Machine-learning estimates for known or invented materials (not calculations).

| crystal | theory | remark | Young's modulus E [GPa] |
|---|---|---|---|
| glassy Hf–Y–O–N (26.1 at.% Hf, 14.7 at.% Y, 29.6 at.% O and 29.6 at.% N) | ML-r²SCAN+rVV10 | a learned potential made the glass | 137 |